Estimates for ideal, clean interfaces

1. P63mc AlN(10-10) on Pnma Sb2S3(101): surrogate r2SCAN+rVV10 work of separation (WoS) 1 J m-2
2. Pbcn W2C(101) on Fm-3m Ag(100): surrogate r2SCAN+rVV10 work of separation (WoS) 2.7 J m-2
3. Pnma Pt2Ge3(100) on P63/mmc Mg(10-11): surrogate r2SCAN+rVV10 work of separation (WoS) 2.3 J m-2
4. Fd-3m Si(111) on C2/m Gd3BiO3(001): surrogate r2SCAN+rVV10 work of separation (WoS) 1.7 J m-2
5. tantalum(110)/A15 tungsten(100) stack: surrogate r2SCAN+rVV10 work of separation (WoS) 5.7 J m-2
6. Co2MnSi(111)/gallium arsenide (111)B stack: surrogate r2SCAN+rVV10 (remark: this method failed a lab check: work of separation) work of separation (WoS) 3.1 J m-2
7. R-3m TlErS2(0001) on P-3m1 BaMg2P2(0001): surrogate r2SCAN+rVV10 work of separation (WoS) 0.3 J m-2
8. niobium digermanide (10-11)/Ca3BN3(110) stack: surrogate r2SCAN+rVV10 (remark: this method failed a lab check: work of separation) work of separation (WoS) 1.6 J m-2
9. Fm-3m Ir2P(110) on Ia-3 Pr2O3(110): surrogate r2SCAN+rVV10 (remark: this method failed a lab check: work of separation) work of separation (WoS) 2 J m-2
10. molybdenum mononitride (10-10)/Pb2OClF(010) stack: surrogate r2SCAN+rVV10 (remark: this method failed a lab check: work of separation) work of separation (WoS) 1.1 J m-2
11. I4/mmm VNi3(112) on Fm-3m CoSi2(111): surrogate r2SCAN+rVV10 work of separation (WoS) 4.2 J m-2
12. nickel(II) sulfide (11-20)/Ti3B4(001) stack: surrogate r2SCAN+rVV10 work of separation (WoS) 3 J m-2
13. BaPd(010)/sodium bromide (110) stack: surrogate r2SCAN+rVV10 (remark: this method failed a lab check: work of separation) work of separation (WoS) 0.4 J m-2
14. NiAl(110) on OsB2(110) (ruthenium diboride structure): surrogate r2SCAN+rVV10 (remark: this method has passed no lab check, and failed one on pairs that react) interfacial cleavage energy 3.5 J m-2
15. iron platinum (101)/V3S(110) stack: surrogate r2SCAN+rVV10 work of separation (WoS) 3.7 J m-2
16. TmIn3(110)/SiC2N4(110) stack: surrogate r2SCAN+rVV10 (remark: this method failed a lab check: work of separation) work of separation (WoS) 1.3 J m-2
17. bismuth oxyiodide (001)/gold(I) bromide (001) stack: surrogate r2SCAN+rVV10 work of separation (WoS) 0.3 J m-2
18. Cmcm ZrSi(001) on Ama2 Sr2GeSe4(010): surrogate r2SCAN+rVV10 (remark: this method failed a lab check: work of separation) work of separation (WoS) 0.9 J m-2
19. Pna21 CdP2(110) on P63/mmc AgCoO2(0001): surrogate r2SCAN+rVV10 work of separation (WoS) 1.9 J m-2
20. RbNdS2(10-14)/ferroelectric orthorhombic hafnium oxide (110) stack: surrogate r2SCAN+rVV10 work of separation (WoS) 1.1 J m-2
21. cadmium(0001) coating on rhombohedral MoB2-type molybdenum diboride (10−14): surrogate r2SCAN+rVV10 (remark: this method has passed no lab check, and failed one on pairs that react) interfacial cleavage energy 1.7 J m-2
22. strontium bismuth tantalate (100)/NaErS2(10-14) stack: surrogate r2SCAN+rVV10 work of separation (WoS) 1.1 J m-2
23. cerium(111) coating on silica(001) (α-cristobalite type): surrogate r2SCAN+rVV10 (remark: this method failed a lab check: a work of adhesion's change between two substrates) interfacial cleavage energy 2.8 J m-2
24. aluminum(100)/cadmium cyanamide (01-12) stack: surrogate r2SCAN+rVV10 (remark: this method failed a lab check: work of separation) work of separation (WoS) 0.7 J m-2